Predictions of a model fitted to DFT (not first-principles results).

[ML-r2SCAN with HSE06 band edges] Sm contact to 3C-SiC(001) (remark: this method failed a lab check; 4f levels left out): electron barrier height = 0.5 eV
[ML-r2SCAN with HSE06 band edges] NbB₂ contact to AlN(0001) (remark: this method failed a lab check): electron barrier height = 2.9 eV
[ML-r2SCAN with HSE06 band edges] YIn₃ contact to InAs(001) (remark: this method failed a lab check): electron barrier height = -0.7 eV
[ML-r2SCAN with HSE06 band edges] EuSi₂ contact to β-Ga₂O₃(100) (remark: this method failed a lab check): electron barrier height = 0.1 eV
[ML-r2SCAN with HSE06 band edges] Na contact to 4H-SiC(0001) (remark: this method failed a lab check): electron barrier height = 1.2 eV
[ML-r2SCAN with HSE06 band edges] ScGa contact to ZnO(101̄0) (remark: this method failed a lab check): electron barrier height = -0.4 eV
[ML-r2SCAN with HSE06 band edges] Ti₃Rh₅ contact to Si(111) (remark: this method failed a lab check): electron barrier height = 0.6 eV
[ML-r2SCAN with HSE06 band edges] MoPt₂Si₃ contact to InGaP₂(001) (remark: this method failed a lab check): electron barrier height = 0.9 eV
[ML-r2SCAN with HSE06 band edges] PdIn contact to InAlAs₂(001) (remark: this method failed a lab check): electron barrier height = 0.6 eV
[ML-r2SCAN with HSE06 band edges] VPt3 on GaN(10-10) (remark: this method failed a lab check): electron barrier height = 0.9 eV
[ML-r2SCAN with HSE06 band edges] RuSb on ZnO(0001) (remark: this method failed a lab check): electron barrier height = -0.5 eV
[ML-r2SCAN with HSE06 band edges] Ca₃Au contact to diamond(111) (remark: this method failed a lab check): electron barrier height = 4.0 eV